Estimated by a model fitted to DFT

crystal & functional & remark & work of separation [J/m²] \\
\hline
YGe(010)/Ge(111) & estimated r2SCAN+rVV10 & this method failed a lab check: work of separation & 2.01 \\
I4/mmm In(110) on Pm-3m ScPt3(111) & estimated r2SCAN+rVV10 & - & 2.66 \\
Nb$_{3}$Ge(100)/triclinic HfZrO$_{4}$(001) [baddeleyite (001)] & estimated r2SCAN+rVV10 & this method failed a lab check: work of separation & 2.73 \\
P63/mmc Mg(10-10) on I41/amd SrCu2O2(100) & estimated r2SCAN+rVV10 & this method failed a lab check: work of separation & 1.21 \\
InN(11-20)/WS$_{2}$(0001) & estimated r2SCAN+rVV10 & - & 0.43 \\
Y$_{5}$Ge$_{3}$(10-10)/Hf$_{3}$Si$_{2}$(110) & estimated r2SCAN+rVV10 & - & 3.16 \\
Ir$_{2}$P(111)/Pb$_{3}$O$_{4}$(100) & estimated r2SCAN+rVV10 & this method failed a lab check: work of separation & 1.37 \\
V$_{5}$Si$_{3}$(110)/Sc$_{2}$Te$_{3}$(001) & estimated r2SCAN+rVV10 & this method failed a lab check: work of separation & 1.76 \\